Predictions of a model fitted to DFT for real and hypothetical materials

* Mo4Ni2C (space group Fd-3m): ML-r²SCAN max. phononic bandgap width 274 cm^-1